Provenance: each value below was estimated by a machine-learned model emulating the named method, and none was calculated or measured. Some random noise has been added.

With exchange and correlation described by ML-predicted r²SCAN, the dopant segregation energy (positive if the dopant prefers the semiconductor interior to every interface site) for an extra N atom between lattice sites at the Hf5Ge3/SiGe(001) interface (remark: an idealized interface) is -3.2 eV.
Checked the ML-predicted r²SCAN interface segregation energy for one Na atom in an interstitial position at the interface between ScPd2Ga and Si(001) (remark: an idealized interface) and got about -1.62 eV.
For an interstitial vanadium atom at an interface site in the Ta5Si3 (relaxed from COD 1528331)/Si(111) stack (remark: an idealized interface), we find the ML-predicted r²SCAN dopant segregation energy (positive if the dopant prefers the semiconductor interior to every interface site) to be about -2.0 eV.
Next is the Te-on-Si substitution at the interface that Si(111) forms with YIn (relaxed from COD 1539397) (remark: an idealized interface), where ML-predicted r²SCAN puts the minimum segregation energy (interface minus semiconductor interior, at the most favourable site) at about -3.0 eV.
Note that the ML-predicted r²SCAN segregation energy per dopant atom for the Co_i defect at the boundary between Ge(110) and a film of IrGe (remark: an idealized interface) is -2.4 eV.
What does ML-predicted r²SCAN give for the interface segregation energy of an interstitial Ag atom at the plane of contact between TaS2 (relaxed from COD 9007815) and Si(001) (remark: an idealized interface)? -3.1 eV.
In the ML-predicted r²SCAN description of a substitutional In atom at an interface site in the RhSi/Si(110) stack (remark: an idealized interface), the dopant segregation energy is -1.16 eV.
The interfacial dopant segregation energy that ML-predicted r²SCAN assigns to the a-Al2Mg2O5/Si(001) heterointerface hosting Pd at an interstitial site (remark: an idealized interface; a learned potential made the glass) is -0.3 eV.
For an interface between NbIr and Si(110) containing a single Zr interstitial (remark: an idealized interface), the interface segregation energy (referenced to the dopant inside the semiconductor, negative if the best interface site attracts it) at the ML-predicted r²SCAN level of theory is -3.18 eV.
Result for Bi occupying one Si site at the interface of Si(001) with an overlayer of Ta2AlC (remark: an idealized interface), ML-predicted r²SCAN level, bulk-to-interface segregation energy: -0.8 eV.
